Q: What does ML-r2SCAN+rVV10 give for the Bi1 F1 Pb1 S2 (101) surface [P4/nmm, tetragonal]?
A: The ionisation energy is 5.2 eV.

Task: estimate the ML-r2SCAN+rVV10 result for the Mg5 O4 Te1 (11-20) surface [P3m1, trigonal].
Answer: ionisation energy 4.1 eV

Q: What does ML-r²SCAN give for the (100) surface of BaBi2O4 [C2/m]?
A: The ionisation energy is 4.8 eV.

Q: What does ML-r²SCAN give for the caesium hexafluorogermanate (0001) surface [P-3m1, trigonal]?
A: The ionisation energy is 8.1 eV.

Q: What does ML-r2SCAN+rVV10 give for the indium monoantimonide (100) surface [F-43m, cubic]?
A: The ionisation energy is 4.7 eV.

Task: estimate the ML-r²SCAN result for the O40 P7 Sb1 Ta8 (001) surface [P1, triclinic].
Answer: ionisation energy 7.9 eV

Task: estimate the ML-r²SCAN result for the In1 K1 Te2 (10-10) surface [R-3m, rhombohedral].
Answer: ionisation energy 4.7 eV

Q: What does ML-r2SCAN+rVV10 give for the (201) surface of Bi3S4Br [C2/m]?
A: The ionisation energy is 6.3 eV.